Compound, Symmetry, Theory, Static dielectric constant ε0
CaYCuSeO₂, Cmcm, ML-DFT-r2SCAN, 17.7
NaCa₄Ag₃Hg₁₂F₄₀, C2/c, ML-DFT-r2SCAN, 11.1